compound; space group; theory; elastic constant (C33) [GPa]
Sc8V3As5P3; P63mc; ML-r²SCAN; 186
CoMn3N; Pmn2_1, #31; ML-r²SCAN; 230
titanyl nitrate; Cmc2_1, #36; ML-r2SCAN+rVV10; 45
Rb4Y3ErS8; P6_3/mmc, #194; ML-r2SCAN+rVV10; 88
K9CaTl3CrF18; P2_1/c, #14; ML-r²SCAN; 48
LiWSn4; I4/mcm, #140; ML-r²SCAN; 142
Ca8RhAg2; C2/m, #12; ML-r²SCAN; 38
Ta2OC; P63/mmc; ML-r²SCAN; 320
SrNb2B4; Immm, #71; ML-r²SCAN; 313
Hf2Mn2Cr5O22; R-3; ML-r2SCAN+U; 68
La3Ir2Al; P4/mmm, #123; ML-r²SCAN; 104
GaTi3VSe8; P3m1, #156; ML-r²SCAN; 92
Ba3Al2As4; Pnnm; ML-r2SCAN+rVV10; 85
HgCdSe2; Pmn2_1, #31; ML-r2SCAN+rVV10 and r2SCAN; 77
HfZn2Sn; P4/mmm, #123; ML-r²SCAN; 177
Hf2AlCo; P4/mmm, #123; ML-r²SCAN; 184
lithium magnesium borate; P-6, #174; ML-r2SCAN+U; 209
Ti4V2S5; C2/m, #12; ML-r²SCAN; 206
potassium tetrafluoroaluminate; P3_1, #144; ML-r²SCAN; 76
Sc6MnSi2S14; P3, #143; ML-r²SCAN; 95
Mg2GaSiP; P2_1/m, #11; ML-r2SCAN+rVV10; 85
RbAmW2O8; C2/c, #15; ML-r²SCAN; 188
WCo2; P63/mmc; ML-r²SCAN; 446
YSc3(AlO3)4; P-1; ML-r²SCAN; 357